Within ML-r²SCAN, monoclinic Mg-Au-Al compound Mg3Au4Al2 (C2/m) is found to have an imaginary part of the dielectric constant due to interband transitions at 1 eV of 40.2.
Within ML-r²SCAN, orthorhombic Sr-Hf-Ru compound Sr5HfRu6 (Immm) is found to have an imaginary part of the dielectric constant due to interband transitions at 1 eV of 22.3.
Within ML-r²SCAN, orthorhombic Mn11Si12Ge10As8 (Ibam) is found to have an imaginary part of the dielectric constant due to interband transitions at 1 eV of 19.9.
monoclinic copper gold oxide (Cu2AuO3) (P2/m) was studied in ML-r²SCAN, where its imaginary part of the dielectric constant due to interband transitions at 1 eV equals 6.6.